Machine-learning estimates, not calculations

| Compound | Functional | Remark | Result |
|---|---|---|---|
| rhombohedral LaAlO3(01-12) with a cubic LaSb(100) overlayer | estimated r2SCAN+rVV10 | this method failed a lab check: work of separation | separation work 0.96 J m-2 |
| B-ended MgB2(10−14)–AgMg(110) interface | estimated r2SCAN+rVV10 | this method has passed no lab check, and failed one on pairs that react | ideal work of separation (W_sep) 1.75 J m-2 |
| P63/mmc Be(10-11) on Cmcm ZrSi2(001) | estimated r2SCAN+rVV10 | - | separation work 2.45 J m-2 |
| rhombohedral NaNO3(10-14) with an orthorhombic Cr3C2(001) overlayer | estimated r2SCAN+rVV10 | this method failed a lab check: work of separation | separation work 1.77 J m-2 |
| Pm-3m PrB6(111) on Cmc21 Si2N2O(010) | estimated r2SCAN+rVV10 | this method failed a lab check: work of separation | separation work 1.89 J m-2 |
| ZnWO4(010)–Pb(111) interface | estimated r2SCAN+rVV10 | this method failed a lab check: a work of adhesion's change between two substrates | ideal work of separation (W_sep) 0.47 J m-2 |
| tetragonal BaAl2Te4(100) with a hexagonal Ti2GaC(0001) overlayer | estimated r2SCAN+rVV10 | this method failed a lab check: work of separation | separation work 2.19 J m-2 |
| tetragonal Si3Ge(110) [diamond structure (100)] with a MgCu2-type YPt2(100) overlayer | estimated r2SCAN+rVV10 | this method failed a lab check: work of separation | separation work 3.6 J m-2 |
| trigonal B2O3(01-11) with a cubic SrSe(100) overlayer | estimated r2SCAN+rVV10 | - | separation work 0.54 J m-2 |
| Cmcm NiB(110) on Pmn21 Cu2MgSiS4(010) | estimated r2SCAN+rVV10 | this method failed a lab check: work of separation | separation work 1.33 J m-2 |
| tetragonal Ti2N(210) with a MgCu2-type HfMo2(111) overlayer | estimated r2SCAN+rVV10 | - | separation work 4.59 J m-2 |
| cubic LaPb3(110) with an α-Ga(111) overlayer | estimated r2SCAN+rVV10 | - | separation work 1.48 J m-2 |
| 4H-CdBr2(0001) [4H polytype] with an α-Ti2Se(010) overlayer | estimated r2SCAN+rVV10 | this method failed a lab check: work of separation | separation work 0.87 J m-2 |
| orthorhombic Cu2SnTe3(010) with a B2 YbIn(100) overlayer | estimated r2SCAN+rVV10 | - | separation work 1.84 J m-2 |
| I-42d ZnSnAs2(100) on P4/nmm CaHI(001) | estimated r2SCAN+rVV10 | - | separation work 0.22 J m-2 |
| cubic Rb2Te(111) with a rhombohedral Ba3Nb2O8(0001) overlayer | estimated r2SCAN+rVV10 | - | separation work 0.73 J m-2 |